Estimates for ideal, clean interfaces

Pt2Te3(0001) (R-3m)/GaAs(111)A (F-43m) junction / ML-predicted r²SCAN+rVV10 (remark: this method failed a lab check: work of separation) / work of separation: 0.6 J m⁻²
WC(10-10) (P-6m2)/Hf5Ge3(10-10) (P63/mcm) junction / ML-predicted r²SCAN+rVV10 / work of separation: 4.9 J m⁻²
CoCr2O4(110) (Fd-3m)/Li2S(110) (Fm-3m) junction / ML-predicted r²SCAN+rVV10 / work of separation: 1.5 J m⁻²
YbSi2(11-21) (P6/mmm)/SrHg(100) (Pm-3m) junction / ML-predicted r²SCAN+rVV10 / work of separation: 1.7 J m⁻²